# A fitted model's guesses for real and hypothetical materials (not simulated directly)

| crystal | symmetry | case | functional | close anti-site pair energy [eV] |
|---|---|---|---|---|
| AuCa7Sr8O16 | P-1 | paired Sr-on-Au and Au-on-Sr antisites, charge: 0 | ML-r2SCAN | 1.26 |
| K2BF5 | C2/c | paired B-on-K and K-on-B antisites, charge: 0 | ML-r2SCAN+U | 4.38 |
| AlTa2C | P6_3/mmc | paired Al-on-Ta and Ta-on-Al antisites, charge: 0 | ML-r2SCAN | 2.48 |
| Ga4Mn3YO12 | Im-3 | paired Ga-on-Mn and Mn-on-Ga antisites, charge: 0 | ML-r2SCAN+U | 1.31 |
| Co5Ni3B4 | Amm2 | Ni and Co on each other's sites, charge: 0 | ML-r2SCAN | -0.05 |
| SnP2 | Pa-3 | P and Sn on each other's sites, charge: 0 | ML-r2SCAN | 1.45 |
| Ti2Ba3O7 | Fmm2 | paired Ba-on-Ti and Ti-on-Ba antisites, charge: 0 | ML-r2SCAN | 5.36 |
| Al2Ca3N4 | C2/c | paired Al-on-Ca and Ca-on-Al antisites, charge: 0 | ML-r2SCAN | 3.84 |